Rough figures, taken from calculations and perturbed at random

[approximate HSE06] α-Al2O3, nearest-neighbour configuration of the Ge_Al substitutional defect and Ca at a site normally held by Al: binding energy (positive if they attract) (between neutral defects) = 5.62 eV
[approximate HSE06] zinc-blende SiGe (F-43m), P on Ge's site next to Sb on Si's site, an ordered alloy: binding energy (positive if they attract) (between neutral defects) = 0.65 eV
[approximate HSE06] diamond-cubic Ge, S occupying one Ge site with the Ge vacancy as its nearest neighbour: binding energy with pair and constituents neutral = 2.34 eV
[approximate HSE06] wurtzite GaN (P63mc), Sn atom occupying a Ga site paired with a F atom at an interstitial site (remark: F_i can rearrange into a lower defect): binding energy (positive if they attract) (Sn_Ga(+1) + F_i(-1) → Sn_Ga–F_i(0)) = 0.59 eV